compound  theory  remark  unrelaxed W_sep [J m⁻²]
crystalline TaZrC₂ on an a-ZrO₂ substrate  ML-r²SCAN  a learned potential made the glass  2.06